# Properties predicted by machine learning for materials that may not exist (not first-principles results)

## AlSn5Pd6 [#71]
ML-r²SCAN results
quasi-static Q_LSPR (−ε_1/ε_2) at 633 nm: 0.58

## Sn2GaRhY [#129]
ML-r²SCAN results
quasi-static Q_LSPR (−ε_1/ε_2) at 633 nm: 0.05

## PtBa4Si3 [#25]
ML-r²SCAN results
quasi-static Q_LSPR (−ε_1/ε_2) at 633 nm: 0.00

## Mg2CaNi [Pmmm]
ML-r²SCAN results
quasi-static Q_LSPR (−ε_1/ε_2) at 633 nm: 0.55

## Zn6Sc2Ca [#191]
ML-r²SCAN results
quasi-static Q_LSPR (−ε_1/ε_2) at 633 nm: 0.68

## HfZr4Ni [P4/mmm]
ML-r²SCAN results
quasi-static Q_LSPR (−ε_1/ε_2) at 633 nm: 0.38

## AgCo2Fe [#62]
ML-r²SCAN results
quasi-static Q_LSPR (−ε_1/ε_2) at 633 nm: 0.45

## Bi4In3Rh3 [#229]
ML-r²SCAN results
quasi-static Q_LSPR (−ε_1/ε_2) at 633 nm: 0.07